These calculated values have been blurred a little, so none is exact

Task: estimate the approximate HSE06 result for C on O's site next to La on Hf's site in monoclinic HfO2 (P21/c).
Answer: binding energy (energy released on pairing) for $\mathrm{C_{O}}^{-1}$ + $\mathrm{La_{Hf}}^{-1}$ → ($\mathrm{C_{O}}$-$\mathrm{La_{Hf}}$)$^{-2}$ -0.18 eV

Task: estimate the approximate HSE06 result for a vacancy–silicon defect pair (VAl–SiAl) in alpha-Al$_{2}$O$_{3}$ (remark: Si_Al–v_Al(-4) may not be converged; Si_Al–v_Al can rearrange into a lower defect; v_Al can rearrange into a lower defect).
Answer: binding energy (energy released on pairing) for $\mathrm{Si_{Al}}^{-1}$ + $\mathrm{Va_{Al}}^{-3}$ → ($\mathrm{Si_{Al}}$-$\mathrm{Va_{Al}}$)$^{-4}$ -0.09 eV

Q: What does approximate HSE06 give for a scandium–boron defect pair (ScGa–BGa) in wurtzite GaN (P6$_{3}$mc, no. 186)?
A: The binding energy (energy released on pairing) for neutral defects is 0.23 eV.

Q: What does approximate HSE06 give for Au on Si's site next to interstitial Li in diamond cubic Si (Fd-3m)?
A: The binding energy (energy released on pairing) for $\mathrm{Au_{Si}}^{-1}$ + $\mathrm{Li_{i}}^{+1}$ + 2 e⁻ → ($\mathrm{Au_{Si}}$-$\mathrm{Li_{i}}$)$^{-2}$ is 1.1 eV.

Q: What does approximate HSE06 give for a hydrogen–carbon defect pair ($\mathrm{H_{i}}$–$\mathrm{C_{i}}$) in 4H-SiC?
A: The binding energy (energy released on pairing) for $\mathrm{C_{i}}^{0}$ + $\mathrm{H_{i}}^{+1}$ → ($\mathrm{C_{i}}$-$\mathrm{H_{i}}$)$^{+1}$ is 2.87 eV.

Q: What does approximate HSE06 give for an oxygen–sulfur defect pair ($\mathrm{O_{i}}$–$\mathrm{S_{O}}$) in α-quartz SiO$_{2}$?
A: The binding energy (energy released on pairing) for $\mathrm{S_{O}}^{+1}$ + $\mathrm{O_{i}}^{0}$ → ($\mathrm{S_{O}}$-$\mathrm{O_{i}}$)$^{+1}$ is 3.54 eV.

Q: What does approximate HSE06 give for a beryllium–beryllium defect pair (BeB–BeB) in hexagonal BN?
A: The binding energy (energy released on pairing) for $\mathrm{Be_{B}}^{0}$ + $\mathrm{Be_{B}}^{0}$ → ($\mathrm{Be_{B}}$-$\mathrm{Be_{B}}$)$^{0}$ is 1.06 eV.

Q: What does approximate HSE06 give for a titanium–sulfur defect pair (TiAl–SN) in wurtzite AlN?
A: The binding energy (energy released on pairing) for $\mathrm{S_{N}}^{+1}$ + $\mathrm{Ti_{Al}}^{0}$ → ($\mathrm{S_{N}}$-$\mathrm{Ti_{Al}}$)$^{+1}$ is 0.18 eV.

Q: What does approximate HSE06 give for a silicon–gallium defect pair (SiAs–GaAs) in zinc blende GaAs?
A: The binding energy (energy released on pairing) for $\mathrm{Ga_{As}}^{-2}$ + $\mathrm{Si_{As}}^{-1}$ → ($\mathrm{Ga_{As}}$-$\mathrm{Si_{As}}$)$^{-3}$ is -0.55 eV.

Q: What does approximate HSE06 give for a vacancy–gallium defect pair (VZn–GaZn) in zincite (ZnO)?
A: The binding energy (energy released on pairing) for $\mathrm{Ga_{Zn}}^{+1}$ + $\mathrm{Va_{Zn}}^{-1}$ → ($\mathrm{Ga_{Zn}}$-$\mathrm{Va_{Zn}}$)$^{0}$ is 0.42 eV.